Estimates, from a fitted model

Columns: ML-estimated elastic constant C33 [GPa]; ML-estimated thermal conductivity λ [W m⁻¹ K⁻¹]; ML-estimated volume per atom [Å³]
Co1 Cs3 F5: 40.9, 0.91, 22.1
Sb0.3Os0.7: 373, 12.6, 16.69
F6 Mg1 Sn1: 83, 6.3, 13.50
Gd0.8Y0.2 (P6_3/mmc): 70, 7.1, 32.7
KYTe2: 52, 2.20, 35.0
Ba10 Br3 N11 P2 Se1: 75, 1.26, 23.5
CeRh0.4Pt0.6In5: 129, 27.6, 23.6
NaMgTiNb3O11: 223, 1.51, 12.01
Al0.36Sc0.64N: 362, 8.5, 10.65
Eu2InF7: 97, 1.74, 15.01
Ag2 Cd1: 107, 202, 17.93
Lu1 Mo6 Ta1: 350, 47.8, 16.86
Mg0.99Mn0.01O2H2: 48.8, 15.7, 8.19
Ba1 F6 Hf1: 96, 2.08, 14.55
TiMg2: 108, 23.8, 20.6
FeZn2: 184, 21.1, 13.65